Machine-learning estimates, not calculations

We ran ML-estimated r2SCAN+rVV10 on P4/nmm BiOBr (001) on Fm-3m LiF (100) and found that its work of separation is 0.22 J/m².
We ran ML-estimated r2SCAN+rVV10 on Pm-3m FeCo (110) on P6_3/mmc Sr (10-11) and found that its work of separation is 2.24 J/m².
We ran ML-estimated r2SCAN+rVV10 on P6/mmm TaB2 (10-11) on P6/mmm VB2 (10-12) and found that its work of separation is 3.49 J/m².
When Fd-3m YIr2 (100) on I4/mcm Ba3TiS5 (001) is calculated with ML-estimated r2SCAN+rVV10 (remark: this method failed a lab check: work of separation), the work of separation is 1.31 J/m².
When I4/mmm NbGa3 (112) on Fm-3m ZrN (100) is calculated with ML-estimated r2SCAN+rVV10, the work of separation is 2.01 J/m².
We ran ML-estimated r2SCAN+rVV10 on Fm-3m ZrB12 (110) on Fd-3m LaRh2 (110) and found that its work of separation is 4.18 J/m².
We ran ML-estimated r2SCAN+rVV10 on P63/mmc Mg(0001) on C2/c Pd5B2(100) and found that its work of separation is 2.9 J/m².
We ran ML-estimated r2SCAN+rVV10 on Fd-3m Si (100) on P4/nmm ThOTe (001) and found that its work of separation is 0.86 J/m².
We ran ML-estimated r2SCAN+rVV10 on Pnma Ni3B (001) on P6_3/mmc Hf2S (10-12) and found that its work of separation is 4.14 J/m².
We ran ML-estimated r2SCAN+rVV10 on Fm-3m CaF2 (110) on P6_3/mmc LiO (11-20) and found that its work of separation is 1.1 J/m².
When a Fe (110)/ReB2 (11−20) stack is calculated with ML-estimated r2SCAN+rVV10 (remark: this method has passed no lab check, and failed one on pairs that react), the work of separation is 4.84 J/m².
When I4/mmm SrGa4 (103) on Im-3m Fe (110) is calculated with ML-estimated r2SCAN+rVV10, the work of separation is 2.58 J/m².
When Im-3m Ta (111) on I4/mmm WSi2 (001) is calculated with ML-estimated r2SCAN+rVV10, the work of separation is 4.88 J/m².
When P6_3/mmc Pm (0001) on C2/m ZnV2O6 (201) is calculated with ML-estimated r2SCAN+rVV10 (remark: this method failed a lab check: work of separation), the work of separation is 3.22 J/m².
We ran ML-estimated r2SCAN+rVV10 on P2_1/m ZrTe3 (001) on Fm-3m Au (111) and found that its work of separation is 0.84 J/m².
When Fm-3m Rh (111) on P6_3/mmc Ru (10-10) is calculated with ML-estimated r2SCAN+rVV10, the work of separation is 5.34 J/m².
We ran ML-estimated r2SCAN+rVV10 on Pm-3m ZrIr3 (110) on P2_13 RhSi (110) and found that its work of separation is 4.61 J/m².
We ran ML-estimated r2SCAN+rVV10 on Pm-3m HoRh(110) on P63/mmc Ho(10-11) and found that its work of separation is 2.41 J/m².
We ran ML-estimated r2SCAN+rVV10 on I-42m Zr3GeO8(001) on R-3m BaSiF6(10-10) and found that its work of separation is 0.53 J/m².
When Fm-3m YSb(100) on Pm-3m Ti3InN(110) is calculated with ML-estimated r2SCAN+rVV10, the work of separation is 2.37 J/m².
When P-6m2 InSe (0001) on Fm-3m MnS (100) is calculated with ML-estimated r2SCAN+rVV10, the work of separation is 0.33 J/m².
We ran ML-estimated r2SCAN+rVV10 on a Cu (001)/Nb2C (0001) stack (remark: this method has passed no lab check, and failed one on pairs that react) and found that its work of separation is 4.18 J/m².
We ran ML-estimated r2SCAN+rVV10 on AgMg(110) on V2O5(001) (shcherbinaite structure) (remark: this method failed a lab check: a work of adhesion's change between two substrates) and found that its work of separation is 2.02 J/m².
We ran ML-estimated r2SCAN+rVV10 on P-3m1 PdTe2(0001) on Fm-3m SrF2(110) (remark: this method failed a lab check: work of separation) and found that its work of separation is 0.25 J/m².